ML-r2SCAN gives Ti3Ca2Cu3N3 (P-62m) a formation enthalpy of -0.98 eV/atom.
ML-r²SCANh predicts that Hg16In15S8Se24Tl (P1, no. 1) has a formation enthalpy of -0.51 eV/atom.
ML-r²SCAN+rVV10 predicts that Cl4F6Si (P2_1/c, no. 14) has a formation enthalpy of -1.89 eV/atom.
ML-HSE06 gives Be5CdN4 (P6_3mc, no. 186) a formation enthalpy of -0.70 eV/atom.
ML-HSE06 predicts that HgGa4As4Te (R3m) has a formation enthalpy of -0.37 eV/atom.
ML-r2SCAN predicts that AlKLi3NaO4 (P4_2/m, no. 84) has a formation enthalpy of -2.27 eV/atom.
ML-r2SCAN gives Sr2IrInN (P21/m) a formation enthalpy of -0.58 eV/atom.
ML-r²SCAN+rVV10 gives CdHg2Te4Zn (R3m, no. 160) a formation enthalpy of -0.32 eV/atom.
ML-r²SCAN0 predicts that Ba24HgTa5O36 (P-1) has a formation enthalpy of -2.98 eV/atom.
ML-r2SCAN predicts that CuN2Ni6Zn (Pm-3m, no. 221) has a formation enthalpy of -0.07 eV/atom.
ML-r²SCAN+rVV10 predicts that CaMgO4 (C2/m, no. 12) has a formation enthalpy of -2.00 eV/atom.
ML-r2SCAN gives Fe2O3Rb6S3 (P4/nnc, no. 126) a formation enthalpy of -1.42 eV/atom.
ML-r²SCAN+rVV10 predicts that BiGe2Sn (I-42d, no. 122) has a formation enthalpy of 0.22 eV/atom.
ML-r2SCAN gives O24Te7W (P-1, no. 2) a formation enthalpy of -1.11 eV/atom.
ML-r²SCAN+U predicts that Co(NO3)2·2H2O (P21/c) has a formation enthalpy of -0.82 eV/atom.
ML-r2SCAN predicts that Cu2NbRh2 (C2/m, no. 12) has a formation enthalpy of -0.24 eV/atom.